Surrogate-model predictions for possibly hypothetical materials:

crystal	space group	system	method	remark	result
amorphous Si$_{0.92}$Sr$_{0.08}$O$_{1.23}$N$_{0.46}$	-	-	ML-r2SCAN	a learned potential made the glass	E$_{form}$ -2.36 eV per atom
amorphous SiO2/HfO2 with an oxide layer of 50% Al and 50% Gd	-	-	ML-r2SCAN	a learned potential made the glass; this method failed a lab check; the HfO2 is largely crystalline	gate threshold voltage shift -0.207 V
ZnBe(CN2)2	P3m1	-	ML-HSE06	-	estimated bandgap energy 3.72 eV
AlNi$_{3}$Sc$_{2}$(10$\bar{1}$7)	No. 166	-	ML-r2SCAN	-	surface energy γ 1.89 J/m²
N$_{32}$Sn$_{21}$Ti$_{3}$	No. 174	-	ML-HSE06	-	formation energy from the elements 0.04 eV per atom
SSeSi	No. 65	F$_{\mathrm{S}}$	ML-r2SCAN+rVV10 with HSE06 band edges	further charges may be stable	transition level ε(0/-1) measured from the VBM 1.98 eV
Cd$_{2}$Rb$_{2}$S$_{4}$Sr	No. 12	-	ML-r2SCAN+rVV10	-	electron band mass 0.31 mₑ
amorphous Y$_{2}$O$_{3}$-TiO$_{2}$-SiO$_{2}$ (42.9 mol% Y$_{2}$O$_{3}$ and 5.7 mol% SiO$_{2}$, balance TiO$_{2}$)	-	-	an ML model of a learned potential	-	volumetric mass density 4.77 g/cm^3
InNa$_{2}$ScSe$_{4}$	No. 82	-	ML-r2SCAN+rVV10	-	formation energy from the elements -1.26 eV per atom
Ru$_{2}$P/SiGe(110) interface	-	-	ML-r2SCAN	-	specific interface energy γ$_{i}$ 0.30 J/m²
Cu$_{4}$Ge$_{3}$La$_{2}$Zn	No. 115	-	ML-r2SCAN	-	formation energy from the elements -0.53 eV per atom
Fe$_{6}$GeZn(21$\bar{3}$0)	No. 187	-	ML-r2SCAN	-	surface energy γ 1.87 J/m²
Pt3Mn on amorphous ZrO2	-	-	ML-r2SCAN	a learned potential made the glass; this method failed a lab check	effective workfunction Φ$_{eff}$ 4.91 eV
ZrV2Ru3	P4/mmm	-	ML-r2SCAN, quasi-harmonic to first order	-	r2SCAN-calculated average linear thermal expansivity at T = 300 K 7.6 ×10⁻⁶ K⁻¹
CdZn4Si2O8(O2)	C2221	(011) surface, from the bulk band edges	ML-r2SCAN	-	ionization potential (IP) 6.88 eV
CaGeSeO6	Cmcm	-	ML-r2SCAN	without LO-TO splitting	ω$_{max}$(Γ) 789 1/cm
amorphous Al50Li41Nb9 oxynitride with 25% N	-	-	ML-r2SCAN	a learned potential made the glass	total dielectric constant (electronic + ionic) 10.0
YAgSb2	P4/nmm	-	ML-PBEsol with spin–orbit coupling	-	electrical resistivity at 300 K 22.3 μΩ-cm
As$_{6}$Li$_{5}$Zr$_{10}$	No. 162	-	ML-r2SCAN	-	formation energy from the elements -0.84 eV per atom
P in Ru at 550 K	-	-	ML-r2SCAN	-	GB segregation free energy -1.42 eV
amorphous GeO$_{2}$-TeO$_{2}$ (48 mol% TeO$_{2}$, balance GeO$_{2}$)	-	-	ML-r2SCAN+rVV10	a learned potential made the glass	volumetric mass density 4.86 g/cm^3
Be$_{2}$Hf$_{3}$O$_{12}$Zn$_{4}$	No. 80	Ho$_{\mathrm{i}}$	an ML model of the study of a defect (r2SCAN, against HSE06's band edges)	further charges may be stable	E$_{f}$(defect) at E$_{F}$ = (E$_{V}$ + E$_{C}$)/2 for the most favorable chemical potentials 2.46 eV
R-3m Bi2Se3(0001) on Pnma SrGd2O4(001), fit 2	-	-	ML-r2SCAN+rVV10 with HSE06 band edges	4f levels left out	hole barrier from the film into the substrate 0.75 eV
Mo$_{2}$C/CdZnTe$_{2}$(001) interface	-	-	ML-r2SCAN with HSE06 band edges	this method failed a lab check	electron Schottky barrier 0.77 eV